Surrogate-model predictions

At the ML-estimated HSE06 level, one Cr atom in an interstitial position as a nearest neighbour of a single H interstitial in wurtzite AlN shows a binding energy with the Fermi level at the valence band's top of -1.4 eV. According to estimated HSE06, Be at an interstitial site paired with one F atom in place of a host O atom at nearest-neighbour distance in monoclinic HfO2 (space group P21/c) (remark: shallow levels aren't counted) has a +1/-1 charge-state transition energy above the VBM of 5.07 eV.